Estimated by a model fitted to DFT

compound	method	work of separation [J/m²]
cubic ZnSe(100)/monoclinic ZnAs2(100)	ML-predicted r²SCAN+rVV10	0.58
cubic ScPdSb(110)/pyrochlore Ca2Nb2O7(110)	ML-predicted r²SCAN+rVV10	0.96